At the ML-r2SCAN level, HfMn3Zn3In3Pt3 (space group P4mm) (remark: without LO-TO splitting) shows a top zone-centre optical mode of 224 cm-1.

At the ML-r2SCAN level, the (221) face of SrMn4P2 (space group Cmmm) shows a surface energy σ of 1.0 J/m2.

According to ML-r2SCAN+rVV10 with HSE06 band edges, a film of MgF2 (101) on MgGeP2 (001) has a valence band offset of MgF2 with respect to MgGeP2 of -5.6 eV.

At the ML-r2SCAN level, a neutral Zn vacancy (V_Zn) in ZrPd2Zn2 (space group Fddd) (Zn-rich regime) shows a defect formation enthalpy ΔH_f of 1.3 eV.